Surrogate-model predictions

Q: What does ML-r2SCAN+rVV10 give for hexagonal Ti(10-11) deposited on hexagonal Cr2AlC(0001)?
A: The work of separation per unit area is 4.99 J m-2.

Task: estimate the ML-r2SCAN+rVV10 result for monoclinic Ir4Si5(001) deposited on tetragonal CuAu(001).
Answer: work of separation per unit area 3.74 J m-2